A machine-learned model estimated all of the following values to approximate the stated functional; they are not calculations or measurements. Some random noise has been added.

If surrogate HSE06 is used for TiO2 (P42/mnm) containing an extra B atom between lattice sites and vanadium on the Ti sublattice as nearest neighbours (remark: all defects neutral), the resulting binding energy is 0.4 eV.
Entry for a complex of an extra Li atom between lattice sites and a single Ru interstitial at nearest-neighbour separation in Si: surrogate HSE06 defect-pair binding energy (all species neutral, positive for attraction) = 0.60 eV.
The surrogate r2SCAN segregation energy (best interface site versus semiconductor bulk, negative values favour pile-up) for substitutional Ga on the Ge site at the boundary between Ge(001) and a film of amorphous Zr0.8Sc0.2O1.9 (remark: an idealized interface; a learned potential made the glass) is -0.2 eV.
Surrogate r2SCAN+rVV10 work of separation for a film of Pd(111) on SiO2(101) (α-cristobalite structure) with a sheet density of 1.2e15 F atoms per cm² at the interface (remark: this method failed a lab check: a work of adhesion's change between two substrates): 0.99 J/m².
In this work, the pair stabilization energy (energy saved by combining two neutral defects into a neutral complex) for the Cl_i defect with a single C interstitial as its nearest neighbour in silicon at the surrogate HSE06 level is 1.44 eV.
Surrogate HSE06 predicts the neutral complex binding energy for the nearest-neighbour pair of P substituting for Ge and one W atom in place of a host Si atom in SiGe to be 2.0 eV.
The surrogate HSE06 data give the incremental interstitial binding energy for one Li atom in an interstitial position held at the vacancy-dopant cluster PV in Si (Fd-3m) (remark: all defects neutral) as 1.8 eV.
